Surrogate-model predictions for real and hypothetical materials (not simulated directly):

We ran ML-r2SCAN+rVV10 with HSE06 band edges on SnS monolayer on a V (110) electrode (remark: this method failed a lab check) and found that its n-type Schottky barrier is 0.94 eV.
When the CoAl (110)/Li<sub>2</sub>O (110) interface is calculated with ML-r2SCAN+rVV10 with HSE06 band edges, the n-type Schottky barrier is 3.45 eV.
We ran an ML model of a dielectric-dependent hybrid + spin-orbit coupling on β-Al0.75Ga1.25O3/β-Al1.25Ga0.75O3 on β-Ga2O3(−201) (remark: this method failed a lab check) and found that its barrier height for electrons going from β-Al<sub>0.75</sub>Ga<sub>1.25</sub>O<sub>3</sub> to β-Al<sub>1.25</sub>Ga<sub>0.75</sub>O<sub>3</sub> is 0.45 eV.
When YNi<sub>16</sub>Ir<sub>3</sub>Rh<sub>2</sub> (space group P6<sub>3</sub>/mmc, no. 194) is calculated with ML-r2SCAN meta-GGA, the G is 89 GPa.
When the (221) surface plane of ZrSc<sub>2</sub>VSi<sub>4</sub> (space group Cmmm, no. 65) is calculated with an ML model of the study of adsorption in HSE06+D4 (starting from r2SCAN's structures), the ΔE<sub>ads</sub>(CO) at the HSE06-D4 level is -2.15 eV.
When amorphous Zn89Ni11 oxide is calculated with ML-r2SCAN with HSE06's shift (remark: a learned potential made the glass; this method failed a lab check), the predicted Tauc gap is 2.21 eV.
When Nb3V4As8IrO28F16 (space group P-1) is calculated with ML-r2SCAN+U, the predicted band gap is 1.15 eV.
When MnCrRhS4 (space group Cmcm) is calculated with ML-r2SCAN meta-GGA, the Drude plasma energy ħΩ_p is 1.28 eV.
When the Os (0001)/Y<sub>2</sub>SiO<sub>5</sub> (001) interface is calculated with ML-r2SCAN+rVV10 with HSE06 band edges, the n-type Schottky barrier is 3.58 eV.
When WNi<sub>15</sub>Al<sub>4</sub> (space group P4/mmm, no. 123) is calculated with ML-r2SCAN meta-GGA, the Drude plasma energy ħΩ_p is 2.11 eV.
We ran ML-r2SCAN+rVV10 with HSE06 band edges on the Ta<sub>2</sub>Se (001) (P4/nmm)/GeTe (100) (Fm-3m) contact (remark: this method failed a lab check) and found that its n-type Schottky barrier is 0.03 eV.
When a NaMgF<sub>3</sub> (010) (Pnma)/Rb<sub>2</sub>Se<sub>3</sub> (010) (Cmc2<sub>1</sub>) junction is calculated with ML-r2SCAN+rVV10 with HSE06 band edges, the barrier height for holes going from NaMgF<sub>3</sub> to Rb<sub>2</sub>Se<sub>3</sub> is -4.95 eV.